These calculated values have been blurred a little, so none is exact

approximate HSE06 run on 3C-SiC (F-43m), N on C's site next to O on C's site finished: E(2+/3+) - E_VBM = 1.7 eV
approximate HSE06 run on ZrSiO₄ (I4₁/amd), H at an interstitial site adjacent to a La-for-Zr substitution finished: pair binding energy for (La_Zr-Hᵢ) (q = +2) formed from La_Zr (q = +1) + Hᵢ (q = +1) (positive means attraction) = 0.29 eV
approximate HSE06 run on alpha-quartz SiO₂ (P3₂21), N-for-O substitution adjacent to a Ga-for-Si substitution (remark: the host may rearrange around Ga_Si–N_O(+3); Ga_Si–N_O(+3) may not be converged) finished: pair binding energy for Fermi level at the valence band maximum (positive means attraction) = 3.97 eV
approximate HSE06 run on Si2N2O (Cmc21), C on N's site next to a vacancy of N (remark: C_N–v_N(0) can rearrange into a lower defect; C_N–v_N can rearrange into a lower defect; v_N(0) can rearrange into a lower defect; v_N can rearrange into a lower defect) finished: pair binding energy for neutral defects (positive means attraction) = 1.76 eV
approximate r²SCAN run on Rh (Fm-3m), Mo migration by the vacancy mechanism, fcc, on Rh's site, paired with a vacancy of Rh finished: 3D migration barrier = 2.05 eV
approximate HSE06 run on zincblende GaP (F-43m), Te-for-P substitution adjacent to a Mg-for-Ga substitution finished: pair binding energy for neutral defects (positive means attraction) = 2.56 eV
approximate HSE06 run on alpha-Al2O3 (R-3c), Zn on Al's site next to a vacancy of O (remark: at or just beyond a band edge in HSE06) finished: E(2-/-) - E_VBM = 7.98 eV
approximate HSE06 run on rhombohedral LaAlO3 (R-3c), Hf on Al's site next to a vacancy of Al (remark: the host may rearrange around Hf_Al–v_Al(+1)) finished: E(2-/+) - E_VBM = 1.21 eV
approximate HSE06 run on rocksalt MgO, Ga-for-Mg substitution adjacent to a B-for-Mg substitution finished: pair binding energy for Fermi level at the valence band maximum (positive means attraction) = -0.14 eV
approximate HSE06 run on monoclinic HfO₂, Zr-for-Hf substitution adjacent to an Y-for-Hf substitution finished: E(0/+) - E_VBM = 0.23 eV
approximate r²SCAN run on wurtzite AlN (P6₃mc), diffusion of the B_Al-v_Al complex, q=-3 finished: E_mig within the (0 0 1) plane = 1.69 eV
approximate HSE06 run on hexagonal GaN, Mn-for-Ga substitution adjacent to a Ge-for-Ga substitution finished: pair binding energy for (Ge_Ga-Mn_Ga) (q = +1) formed from Ge_Ga (q = +1) + Mn_Ga (q = 0) (positive means attraction) = 0.17 eV
approximate HSE06 run on α-quartz GeO₂ (P3₁21), Ge vacancy defect adjacent to a Hf-for-Ge substitution finished: E(-/0) - E_VBM = 2.9 eV
approximate r²SCAN run on HfZrO4 (Pc), Ta migration by the interstitial mechanism, ordered ferroelectric, charge +2, unpaired electrons: 1 finished: migration barrier E_m in the [0 0 1] direction = 2.75 eV
approximate HSE06 run on zinc-blende CdTe (F-43m), Ag on Cd's site next to P on Te's site finished: pair binding energy for (Ag_Cd-P_Te) (q = -2) formed from Ag_Cd (q = -1) + P_Te (q = -1) (positive means attraction) = -0.79 eV
approximate r²SCAN run on wurtzite BeO (P6₃mc), Pt diffusing interstitially, q=+2 finished: 3D migration barrier = 1.15 eV
approximate HSE06 run on zincblende SiGe, Si vacancy defect adjacent to a B-for-Ge substitution, an ordered alloy finished: pair binding energy for (B_Ge-v_Si) (q = +1) formed from B_Ge (q = -1) + v_Si (q = +1) + h⁺ (positive means attraction) = 0.84 eV
approximate HSE06 run on monoclinic Ga₂O₃, C-for-O substitution adjacent to a Be-for-Ga substitution finished: E(-/+) - E_VBM = 2.83 eV
approximate HSE06 run on 2H-WSe₂, Re-for-W substitution (remark: the donor level of Re_W is probably too deep) finished: E_CBM - E(-/0) = 0.44 eV
approximate r²SCAN run on rhombohedral LiTaO₃ (R3c), Na diffusing interstitially, q=+1 finished: 3D migration barrier = 2.46 eV
approximate HSE06 run on zircon-type HfSiO₄, La-for-Hf substitution adjacent to a F-for-O substitution (remark: the host may rearrange around F_O–La_Hf(-2); the host may rearrange around F_O(-1)) finished: pair binding energy for Fermi level at the conduction band minimum (positive means attraction) = -0.45 eV
approximate HSE06 run on monoclinic ZrO₂ (P2₁/c), Sc-for-Zr substitution adjacent to a Hf-for-Zr substitution finished: E(0/2+) - E_VBM = 0.51 eV
approximate HSE06 run on c-BAs, Si-for-B substitution adjacent to an As-on-B antisite defect finished: E_CBM - E(0/+) = 0.27 eV
approximate HSE06 run on bixbyite In2O3 (Ia-3), interstitial H next to interstitial O finished: pair binding energy for (Hᵢ-Oᵢ) (q = +2) formed from Hᵢ (q = +1) + Oᵢ (q = +1) (positive means attraction) = -0.46 eV